Crystal & Theory & Remark & Electron Schottky barrier [eV] \\
\hline
PtPb4 on GaN(000-1) & ML-r2SCAN with HSE06 band edges & this method failed a lab check & 2.05 \\